These calculated values have been blurred a little, so none is exact.

Method: approximate HSE06; property: metastable (2-/1-) double acceptor level below the conduction band; structure: the F–Sc complex (F_O–Sc_Hf) in ferroelectric orthorhombic hafnium(IV) oxide; value: 0.1 eV.
Result for the C–Lu complex (C_O–Lu_Hf) in monoclinic hafnium(IV) oxide (P21/c, No. 14), approximate HSE06 level, metastable (2-/1-) double acceptor level below the conduction band: 2.15 eV.
What does approximate HSE06 give for the metastable (3-/2-) triple acceptor level below the conduction band of the C–C complex (C_O–C_O) in hafnium(IV) oxide (HfO2) (Pca21, No. 29) (remark: a level of C_O–C_O may be missing)? -0.19 eV.
If you need the metastable (0/1+) donor level below the conduction band for C on the O site in hafnium(IV) oxide (HfO2) (Pca21, No. 29), approximate HSE06 gives 2.30 eV.
Here the metastable (3+/4+) transition level below the conduction band for the Be–P complex (Be_Ga–P_N) in wurtzite gallium mononitride (remark: Be_Ga–P_N can rearrange into a lower defect) is given by approximate HSE06 as 3.16 eV.
Based on approximate HSE06, the metastable (1-/0) acceptor level below the conduction band for Ge on Si's site next to interstitial F in diamond cubic Si (Fd-3m) is estimated at about 1.01 eV.
Density functional theory with approximate HSE06 puts the metastable (0/1+) donor level below the conduction band for an oxygen–titanium divacancy (Vac_O–Vac_Ti) in rutile titanium(IV) oxide (P42/mnm, No. 136) (remark: sensitive to the host's soft mode; the host may rearrange around v_O–v_Ti(+1); the host may rearrange around v_O–v_Ti(0)) at about 1.4 eV.
Note that the approximate HSE06 metastable (0/1+) donor level below the conduction band for the H–H complex (H_i–H_i) in magnesium monoxide (MgO) (Fm-3m, No. 225) is 3.71 eV.
We report the approximate HSE06 metastable (1-/0) acceptor level below the conduction band for interstitial H in hafnium(IV) silicate (HfSiO4) (I41/amd, No. 141) as about 3.89 eV.
Within the approximate HSE06 approximation, the metastable (2+/3+) triple donor level below the conduction band for the S–vacancy complex (S_O–Vac_Hf) in m-hafnium(IV) oxide (remark: S_O–v_Hf can rearrange into a lower defect) takes the value 5.86 eV.
